Surrogate-model predictions

{"compound": "4H-SiC", "system": "Sc_Si-Zr_C complex", "method": "ML-estimated HSE06", "pair binding energy for a Fermi level at mid-gap [eV]": 0.82}
{"compound": "wurtzite AlN", "system": "complex of substitutional chlorine on the nitrogen sublattice and a Ti_Al substitution", "method": "surrogate HSE06", "remark": "shallow levels aren't counted", "position of the +3/+2 level above the VBM [eV]": 1.94}
{"compound": "InGaZnO4", "space_group": "P2/m", "system": "nearest-neighbour pair of one Y atom in place of a host In atom and Zr occupying one In site, an ordered alloy", "method": "ML-estimated HSE06", "fixed-charge binding energy for Y_In(0) + Zr_In(+1) → Y_In–Zr_In(+1) [eV]": 0.14}
{"compound": "diamond-cubic Ge", "space_group": "Fd-3m", "system": "complex of a La atom occupying a Ge site and an extra, interstitial N atom", "method": "ML-estimated HSE06", "binding energy (positive if they attract) (La_Ge(0) + N_i(+1) → La_Ge–N_i(+1)) [eV]": 1.01}
{"compound": "baddeleyite-type HfO2", "system": "nearest-neighbour configuration of a single Hf vacancy and a vacancy on the Hf sublattice", "method": "estimated HSE06", "remark": "shallow levels aren't counted", "charge transition level (0/-2) below the conduction band minimum [eV]": 3.96}
{"compound": "hexagonal La2O3", "system": "W_La substitution beside substitutional Sr on the La sublattice", "method": "ML-predicted HSE06", "complex binding energy, Sr_La(-1) + W_La(-1) → Sr_La–W_La(-2) [eV]": 0.04}
{"compound": "cubic diamond (C)", "system": "Cr_i-Cr_i complex", "method": "ML-predicted HSE06", "neutral complex dissociation energy [eV]": 3.58}
{"compound": "anatase (TiO2)", "system": "nearest-neighbor pair of an extra, interstitial nickel atom and carbon on the oxygen site", "method": "ML-predicted HSE06", "remark": "shallow levels aren't counted", "+2/+1 transition level relative to the CBM (downward) [eV]": 0.6}
{"compound": "wurtzite ZnO", "space_group": "P63mc", "system": "complex of Nb on the Zn sublattice and the Cu interstitial at nearest-neighbour separation", "method": "ML-HSE06", "reaction energy gain for Nb_Zn(+2) + Cu_i(+1) → Nb_Zn–Cu_i(+3) [eV]": -0.82}
{"compound": "zinc-blende GaAs", "space_group": "F-43m", "system": "chromium atom at an interstitial site beside a vacant gallium site", "method": "estimated HSE06", "remark": "shallow levels aren't counted", "transition level above valence band (0/-1) [eV]": 0.19}
{"compound": "monoclinic Ga2O3", "system": "Cu_i-Li_i complex", "method": "estimated HSE06", "remark": "shallow levels aren't counted", "transition level below conduction band (+2/0) [eV]": 0.52}
{"compound": "c-BN", "system": "complex of substitutional O on the N site and Ge occupying one B site at nearest-neighbour separation", "method": "surrogate HSE06", "remark": "shallow levels aren't counted", "transition level above valence band (+2/+1) [eV]": 2.94}